Task: estimate the ML-r2SCAN+D4 result for Ga(OH)3 [P21/c].
Answer: volume 8.23 Å³/atom

Q: What does ML-r²SCAN give for Mn6Ga2C [P4/mmm]?
A: The reflectance (450 nm) is 45.2 %.